formula, space group, case, functional, result
Cu₂ZnGeTe₃S, Cm, neutral Cu monovacancy (VCu), ML-r²SCAN, vacancy-induced change in total magnetic moment 0.000 μ_B
Pb₂MgSe₃ (lead magnesium selenide), P2₁/m, -, ML-r2SCAN+rVV10, band gap pressure coefficient -53 meV/GPa
TiCr2O8, Pmn21, -, ML-r²SCAN, maximum longitudinal piezoelectric strain coefficient 7.5 pC/N
Hf-Ta-Fe-Rh compound Hf₃TaFe₂Rh₆, Pm, -, ML-r²SCAN, root mean square (RMS) electron velocity on the Fermi surface 3.25 ×10⁵ m/s